Surrogate-model predictions

## Fd-3m YIr2(110) on P-62m Pt2Ge(10-10)
ML-predicted r2SCAN+rVV10 results
work of separation (WoS): 3.9 J m-2